ML estimates for possibly hypothetical materials.

Calculations on amorphous Ta$_2$O$_5$-doped SiO$_2$ (16.3 mol% Ta$_2$O$_5$) with ML-r2SCAN+rVV10 (remark: a learned potential made the glass) yield a dens. of 3.75 g/cc.
Calculations on a film of Lu$_2$WO$_6$(001) (P2/c) on ScAlN$_2$(010) (Pmc2$_1$) [wurtzite (10-10)] with ML-r2SCAN+rVV10 with HSE06 band edges yield a valence band offset of Lu$_2$WO$_6$ with respect to ScAlN$_2$ of -2.14 eV.
With ML-r²SCAN, we obtain for MAX-phase AuTi$_3$C$_2$ a G-modulus of 87 GPa.
With ML-r²SCAN, we obtain for FrPbMoO6 in Pnma a predicted electronic band gap of 1.38 eV.
With ML-r²SCAN, we obtain for MnTiLaGe$_2$ (001) in I$\bar{4}$m2, No. 119 a surface energy of 1.33 J m⁻².
Calculations on Zn0.375Cd0.625Se/In0.0625Al0.9375As0.1875Sb0.8125 on InP(001) with ML-HSE06+SOC (remark: this method failed a lab check) yield a valence band offset of Zn$_{0.375}$Cd$_{0.625}$Se with respect to In$_{0.0625}$Al$_{0.9375}$As$_{0.1875}$Sb$_{0.8125}$ of -1.28 eV.
With ML-r2SCAN+rVV10 with HSE06 band edges, we obtain for a Sn-for-Sb substitution (Sn$_{Sb}$) in AlZnSbTe in R3m, No. 160 (optimal growth conditions for forming the defect) (remark: further charges may be stable) a formation energy with the Fermi level at midgap of 0.32 eV.
Calculations on FeMnCaF$_6$ in P4$_2$nm, No. 102 with ML-r2SCAN+U and HSE06 yield a total (electronic + ionic) dielectric constant of 7.2.
Calculations on RbYBeCdTe4 in P21 with ML-r²SCAN yield a high-frequency dielectric constant ε$_∞$ (r2SCAN) of 6.36.
Calculations on an AgNb$_{0.5}$Ta$_{0.5}$O$_3$/KNb$_{0.25}$Ta$_{0.75}$O$_3$ heterostructure (substrate: K$_{0.5}$Ag$_{0.5}$NbO$_3$(001)) with an ML model of a dielectric-dependent hybrid+SOC (remark: this method failed a lab check) yield a conduction band offset of KTa$_{0.75}$Nb$_{0.25}$O$_3$ with respect to AgTa$_{0.5}$Nb$_{0.5}$O$_3$ of 0.06 eV.
With ML-r²SCAN, we obtain for the crystalline Nb$_3$HfC$_4$/a-HfO$_2$ interface (remark: a learned potential made the glass) an unrelaxed work of separation of 1.76 J m⁻².
With ML-r2SCAN+rVV10, we obtain for olivine-type Mg$_2$GeSe$_4$ (001) an ionisation energy of 6.14 eV.
With ML-HSE, we obtain for amorphous S92Y8 oxide (remark: a learned potential made the glass) a predicted electronic gap counting tail states of 5.44 eV.
With ML-HSE, we obtain for PtEr$_6$I$_{10}$ in P$\bar{1}$, No. 2 (remark: 4f levels left out) a predicted electronic band gap of 1.03 eV.
Calculations on a-As$_{0.6}$Te$_{0.4}$ with ML-r2SCAN with HSE06's shift (remark: a learned potential made the glass; this method failed a lab check) yield a predicted Tauc gap of 0.67 eV.
With an ML model of a dielectric-dependent hybrid+SOC, we obtain for BaTiO3/BaHf0.5Ti0.5O3 on KTa0.5Sb0.5O3(001) (remark: this method failed a lab check) a valence band offset of BaTiO$_3$ with respect to BaHf$_{0.5}$Ti$_{0.5}$O$_3$ of 0.42 eV.
With ML-r²SCAN, we obtain for amorphous Al43Si29Mg28 oxide (remark: a learned potential made the glass) a predicted electronic gap counting tail states of 4.14 eV.
Calculations on RuAs in P4/nmm with ML-r²SCAN yield a G-modulus of 42.5 GPa.
Calculations on Zn$_2$Nb$_3$N (221) in P4$_1$32, No. 213 with ML-r²SCAN yield a surface energy of 2.46 J m⁻².
Calculations on Rh$_3$Ca$_2$ (001) in Cmce, No. 64 with ML-r²SCAN yield an electron work function of 2.52 eV.
With ML-HSE, we obtain for a La-for-Ca substitution (La$_{Ca}$) in Ca$_2$GeSe$_4$ in Ama2, No. 40 (remark: further charges may be stable) a (+/0) defect level above the top of the valence band of 2.35 eV.
Calculations on a film of IrAs$_3$(100) (Im$\bar{3}$) on Co$_3$O$_4$(100) (Fd$\bar{3}$m) with ML-r2SCAN+rVV10 with HSE06 band edges yield a valence band offset of IrAs$_3$ with respect to Co$_3$O$_4$ of 2.33 eV.
Calculations on amorphous Ba61Zr39 oxide with ML-r2SCAN with HSE06's shift (remark: a learned potential made the glass; this method failed a lab check) yield a predicted Tauc gap of 4.81 eV.
Calculations on Pnma SnS(100) on I4/mmm Sr2TiO4(001) with ML-r2SCAN+rVV10 with HSE06 band edges yield a valence band offset of SnS with respect to Sr$_2$TiO$_4$ of 1.95 eV.
Calculations on a Cl-for-O substitution (Cl$_{O}$) in Mg$_{10}$SrBaO$_{12}$ in C2/m, No. 12 (optimal growth conditions for forming the defect) with ML-r2SCAN with HSE06 band edges (remark: further charges may be stable) yield a formation energy with the Fermi level at midgap of 1.38 eV.
Calculations on a neutral missing Na atom (v$_{Na}$) in CoNaSi in P4/nmm, No. 129 (Na-rich) with ML-r²SCAN yield a formation energy of 0.97 eV.
Calculations on lutetium borate in C2/c, No. 15 with ML-r2SCANh (remark: without LO-TO splitting) yield a maximum zone-center phonon frequency (no LO-TO splitting) of 1177 cm⁻¹.
Calculations on the (10-14) surface of SiTe2 in R-3m with ML-r²SCAN yield an electron work function of 5.11 eV.
Calculations on In$_{14}$Te$_7$PdAu$_7$ in C2/m, No. 12 with ML-PBEsol+SOC yield an electrical resistivity at 300 K of 55 μΩ cm.
With ML-HSE, we obtain for N on O's site in Al2SiO5 in Pnma (remark: further charges may be stable) a (0/−) defect level above the top of the valence band of 2.96 eV.
Calculations on crystalline Os3VN4 on amorphous Al2O3 with 4.5 O/nm² between them with ML-r²SCAN (remark: a learned potential made the glass; this method failed a lab check) yield an effective work function of the metal on the dielectric of 5.34 eV.
With ML-r²SCAN, we obtain for the (114) surface of NaMg2InSe4 in I-42m an ionisation energy of 5.71 eV.